Surrogate-model predictions

Task: estimate the ML-r2SCAN+rVV10 result for a Ti2AlC(0001)/ScSi(001) junction.
Answer: work of separation W_sep 3.2 J/m2

Q: What does ML-r2SCAN+rVV10 give for a Hf(0001)/TiO2(112) (I41/amd) junction (remark: this method failed a lab check: work of separation)?
A: The work of separation W_sep is 3.09 J/m2.

Task: estimate the ML-r2SCAN+rVV10 result for the Ca(111)–Si3N4(10−10) (α-silicon nitride structure) interface (remark: this method failed its lab check).
Answer: work of separation W_sep 2.81 J/m2

Q: What does ML-r2SCAN+rVV10 give for a HoTl(111)/Hf(0001) junction?
A: The work of separation W_sep is 2.71 J/m2.

Q: What does ML-r2SCAN+rVV10 give for a Li2S(111)/CdAs2O6(10-10) junction?
A: The work of separation W_sep is 1.02 J/m2.

Q: What does ML-r2SCAN+rVV10 give for P63/mmc SrAgP(10-10) on F-43m ZnSe(110)?
A: The work of separation W_sep is 0.5 J/m2.

Q: What does ML-r2SCAN+rVV10 give for a Si(100)/Ba2In2O5(100) junction?
A: The work of separation W_sep is 2.73 J/m2.

Q: What does ML-r2SCAN+rVV10 give for a Cr5B3(112)/TaAs(101) junction?
A: The work of separation W_sep is 3.97 J/m2.